Machine-learning estimates, not calculations

ML-estimated HSE06 predicts that a nearest-neighbor pair of a Si interstitial and Cl replacing a C atom in 4H-SiC has a binding energy (attraction positive) for Cl_C(+1) + Si_i(0) → Cl_C–Si_i(+1) of 3.39 eV.
ML-estimated HSE06 gives Na at a site normally held by Zr and Nb occupying one Zr site on neighbouring sites in monoclinic ZrO2 (P21/c) a binding energy (positive if they attract) (Na_Zr(-3) + Nb_Zr(+1) → Na_Zr–Nb_Zr(-2)) of 0.84 eV.